{"compound": "Na3YO3", "space_group": "I-43m", "method": "ML-r2SCAN", "largest effective e31 of a substrate-clamped film [C m⁻²]": 0.117}
{"compound": "BaAgAuGeS4", "space_group": "C2", "method": "ML-r2SCAN", "largest effective e31 of a substrate-clamped film [C m⁻²]": 0.337}
{"compound": "MoSeO", "space_group": "P-6m2", "method": "ML-r2SCAN+rVV10 and r2SCAN", "largest effective e31 of a substrate-clamped film [C m⁻²]": 0.183}
{"compound": "HfSi2Ag2S4", "space_group": "Pca2_1", "method": "ML-r2SCAN", "largest effective e31 of a substrate-clamped film [C m⁻²]": 0.39}
{"compound": "ZnV5O12", "space_group": "P1", "method": "ML-r2SCAN+U and HSE06", "largest effective e31 of a substrate-clamped film [C m⁻²]": 0.42}
{"compound": "Tl3NbSe4", "space_group": "I-43m", "method": "ML-r2SCAN+rVV10 and r2SCAN", "largest effective e31 of a substrate-clamped film [C m⁻²]": 0.94}
{"compound": "BaGeB2S6", "space_group": "P1", "method": "ML-r2SCAN", "largest effective e31 of a substrate-clamped film [C m⁻²]": 0.60}
{"compound": "VCrTiO6", "space_group": "P42nm", "method": "ML-r2SCAN+U and PBEsol+U", "largest effective e31 of a substrate-clamped film [C m⁻²]": 1.48}